Surrogate-model predictions for possibly hypothetical materials (not calculations).

When Mg3CaSi2 (space group P21/m) is calculated with ML-DFT-PBEsol, the compression modulus is 51.0 GPa.